These calculated values have been blurred a little, so none is exact.

When an interstitial copper impurity at the film-substrate interface of Si₀.₅Ge₀.₅ on Ge(001) (at a coverage of 1.55 × 10¹⁴ atoms cm⁻²) (remark: another sort of site lies lower; the alloy is an ordered stand-in) is treated with approximate HSE06, the segregation energy (from the interior of Si0.5Ge0.5) is 0.01 eV.
Our approximate r2SCAN estimate of the activation energy of diffusion for the Nb–vacancy pair moving on the Ta sublattice in bcc tantalum is 3.73 eV.
Approximate HSE06 | Ga- or In-site Zn at the In₀.₅Ga₀.₅As-on-InP(001) interface (at a coverage of 1.43 × 10¹⁴ atoms cm⁻²) | partition energy (inside In0.5Ga0.5As less inside InP) | about -0.31 eV
Note on Na diffusing interstitially in ordered ferroelectric Hf₀.₅Zr₀.₅O₂ (charge state +1): migration barrier (along [1 0 0]) with approximate r2SCAN is about 1.9 eV.
The approximate HSE06 value of the energy relative to the main interface site (in place of Ge, in the interior of Si0.5Ge0.5) for Si₀.₅Ge₀.₅ on (110) Si with Mg substitution for either Ge or Si at the interface (at a coverage of 1.19 × 10¹⁴ atoms cm⁻²) (remark: another sort of site lies lower; the alloy is an ordered stand-in) is -0.01 eV.
[approximate r²SCAN+rVV10] The unrelaxed work of separation for the TiN(110)–single-layer phosphorene interface (remark: the sheet didn't stay whole) is 2.44 J/m².
Evaluating the hole barrier from the first layer into the second for the CdS₁₋ₓTeₓ (x = 0.375)/Zn₀.₀₆₂₅Mg₀.₉₃₇₅Se₀.₅Te₀.₅ interface, pseudomorphic on GaSb(110) with approximate HSE06 + SOC gives 0.4 eV.
In the approximate HSE06 description of the Sr-Ti pair (SrZr–TiZr) in monoclinic zirconia (P2₁/c, #14) (remark: the host may rearrange around Sr_Zr–Ti_Zr(0); the host may rearrange around Sr_Zr(0)), the binding energy (positive if they attract) (between neutral defects) is 0.99 eV.
Modelling the Ge-vacancy pair (GeLa–VO) in hexagonal lanthanum oxide (P-3m1, #164) with approximate r2SCAN, one finds that the metastable transition level above valence band (-2/-3) is 3.33 eV.
Method: approximate HSE06; property: segregation energy (from the interior of GaN); structure: Al- or Ga-site Ge at the Al₀.₂₅Ga₀.₇₅N-on-GaN(0001) interface (at a coverage of 2.85 × 10¹⁴ atoms cm⁻²); value: about 0.09 eV.
The approximate PBE0 functional places the transition level above valence band (0/-2) for the B-F pair (BSi–FO) in quartz (silica) (P3₂21, #154) (remark: B_Si–F_O(-2) has rearranged away from the named sites) at about 7.78 eV.
The approximate r2SCAN number for the transition level above valence band (0/-1) of the F-Si pair (FO–SiHf) in monoclinic hafnium oxide (P2₁/c, #14) is about 4.14 eV.
